Surrogate-model predictions for possibly hypothetical materials (not first-principles results).

CrFeAlO4 [P4_122] by ML-r2SCAN+U → electron effective mass 8.5 electron masses
AgBaPSe4 [I-4] by ML-r2SCAN+rVV10 → electron effective mass 1.17 electron masses
CaLaPoBrCl2 [I-4] by ML-r2SCAN+rVV10 → electron effective mass 3.1 electron masses
C13H6F5NO2 [P-1] by ML-r2SCAN+rVV10 → electron effective mass 6.6 electron masses
Sn2FeMgO6 [P1] by ML-r2SCAN+U → electron effective mass 0.31 electron masses
BaAsSeS2 [P-1] by ML-r2SCAN+rVV10 → electron effective mass 0.89 electron masses
Nb2CaN4 [Cmcm] by ML-DFT (r2SCAN) → electron effective mass 0.58 electron masses
Mg6NbSb2N9 [P21/c] by ML-r2SCAN+rVV10 → electron effective mass 0.61 electron masses